Rough figures, taken from calculations and perturbed at random

Calculations on the Sc_Hf-Y_Hf complex in HfZrO4 [Pc] (an ordered alloy) with approximate HSE06 (remark: the host may rearrange around Sc_Hf–Y_Hf(+1)) yield a E(+1/0) − E_VBM of 0.59 eV.
With approximate HSE06, we obtain for the Sn-on-Zn substitution adjacent to the Mg_Zn substitutional defect in wurtzite ZnO [P63mc] (remark: at or just beyond a band edge in HSE06) a position of the +1/0 level above the VBM of 2.62 eV.